Estimates, from a fitted model

# ML-estimated fundamental gap [electronvolts]; ML-estimated bulk modulus [GPa]; ML-estimated volume per atom [Å³]; ML-estimated thermal conductivity [W/(m K)]
Al0.06In0.94Sb, 0.33 47.3 33.8 6.0
RbSm(TeO3)2, 3.52 37.8 18.02 1.14
GeK2Te3, 1.15 14.1 36.9 0.78
AgCl4Ga, 4.39 14.0 27.1 0.52
Zn0.1Mn0.9Ga2Se4, 2.53 44.2 24.7 2.69
Ba2.1Sr0.9BiN, 0.86 34.3 32.2 1.01
KInW0.2Te1.8O6, 3.93 43.4 16.08 1.34
Ba5N5V, 1.29 57 21.8 1.47